crystal & space group & system & functional & remark & result \\
\hline
AlAs(110)–TiB$_2$ interface & - & - & ML-r2SCAN with HSE06 band edges & this method failed a lab check & electron injection barrier 0.70 eV \\
Ca2Sb2Se5 & P21/c & (100) surface, from the bulk band edges & ML-HSE & - & ionization potential (IP) 5.01 eV \\
Al$_3$Cd$_3$Ga$_2$Pb$_2$F$_{25}$ & #14 & - & ML-DD-r2SCANH with spin-orbit coupling & - & predicted energy band gap 8.85 eV \\
La & P63/mmc & dilute Al solute & ML-r²SCAN & - & ΔH$_{sol}$ (elemental solute reference) -0.65 eV \\
LiTa$_2$O$_5$ (lithium tantalum oxide) & #65 & - & ML-HSE & - & formation energy from the elements -2.74 eV/atom \\
Ba$_6$Sr$_3$LuAu$_2$O$_3$ & #47 & - & ML-r2SCAN+rVV10 & - & predicted energy band gap 0.00 eV \\
Rb$_4$ZnSb$_2$ (rubidium zinc antimonide) & #166 & - & ML-r²SCAN & - & ε$_s$ 7.9 \\
aluminum containing dissolved tin at 700 kelvin & - & - & ML-r²SCAN & - & free energy of grain boundary segregation -0.66 eV \\
P42/mnm MgF2(100) on P41212 TeO2(110) & - & - & ML-r2SCAN+rVV10 with HSE06 band edges & - & VBO (MgF$_2$ − TeO$_2$) -4.34 eV \\
Rb6Ga4Se15S6 & C2/m & - & ML-HSEsol & without LO-TO splitting & top zone-centre optical mode 456 1/cm \\
Hf$_2$CoFe intermetallic & #225 & (331) face & ML-r2SCAN+rVV10 & - & electron work function 3.95 eV \\
Sc2B4Ir3Pd3 & R-3m & - & ML-r²SCAN & - & electrical resistivity at 300 K 42.7 μΩ-cm \\
Ra$_2$MgH$_2$S$_2$ & #62 & - & ML-HSE & - & predicted energy band gap 3.86 eV \\
TiNi$_5$P (titanium nickel phosphide) & #123 & - & ML-r²SCAN & - & bulk modulus 207 GPa \\
SrCaLi2P2 & P-3m1 & - & ML-r²SCAN & - & bulk modulus 49.2 GPa \\
amorphous Zn44Al26Sn20In10 oxide & - & - & ML-r²SCAN & a learned potential made the glass & ε$_s$ 12.7 \\
amorphous Al$_{0.23}$Se$_{0.4}$S$_{0.37}$ & - & - & ML-r2SCAN+rVV10 & a learned potential made the glass & energy of formation from the elements -0.47 eV/atom \\
Pd(001) on TaN(11−20) (ε-TaN structure) & - & - & ML-r2SCAN+rVV10 & this method failed a lab check & work of separation 2.69 J/m^2 \\
Cu$_2$SiTe$_3$ & #9 & - & ML-r2SCANh & - & electronic dielectric constant 12.1 \\
YIr$_2$(110) on a KBr(100) substrate & - & - & ML-r2SCAN+rVV10 & this method failed a lab check & work of separation 0.70 J/m^2 \\
amorphous Si47Al37Zr16 oxide & - & - & ML-r²SCAN & a learned potential made the glass & ε$_s$ 7.09 \\
amorphous W$_{0.65}$Fe$_{0.21}$P$_{0.11}$N$_{0.03}$ & - & - & ML-r²SCAN & a learned potential made the glass & gravimetric density 15.59 g/cm3 \\
ML BiOBr on a VSe$_2$ electrode & - & - & ML-r2SCAN+rVV10 & - & rigid work of separation 0.24 J/m^2 \\
amorphous Sn$_{0.08}$As$_{0.57}$Sb$_{0.05}$Te$_{0.3}$ & - & - & ML-r2SCAN+rVV10 & a learned potential made the glass & gravimetric density 5.44 g/cm3 \\
trisodium phosphide & #194 & - & ML-r²SCAN & - & isotope-pure κ$_{ph}$ at T = 300 K, averaged over directions (BTE, r2SCAN) 1.60 W/m·K \\
AlSb(001)–Ti$_2$AlN interface & - & - & ML-r²SCAN & - & interfacial energy σ 0.47 J/m^2 \\
LiGd$_3$Se$_2$ (lithium gadolinium selenide) & #65 & (Se_Li + Li_Se) defect complex, charge: 0 & ML-r²SCAN & - & defect formation energy E$_{form}$ of a closely spaced antisite pair 2.23 eV \\
TiPt$_3$Ga$_3$ intermetallic & #148 & - & ML-r²SCAN & - & electrical resistivity at 300 K 63 μΩ-cm \\
BaIn$_3$Ge$_2$ (barium indium germanide) & #12 & - & ML-r²SCAN & - & formation energy from the elements -0.34 eV/atom \\
Y2GeWO8 & I-4 & - & ML-r²SCAN & - & bulk modulus 158 GPa \\
Ta$_3$W$_3$O$_{10}$ (tantalum tungsten oxide) & #63 & (130) face & ML-r²SCAN & - & surface energy σ 1.49 J/m^2 \\
AlN(0001)–PtSn$_4$ interface & - & - & ML-r2SCAN with HSE06 band edges & this method failed a lab check & electron injection barrier 2.49 eV \\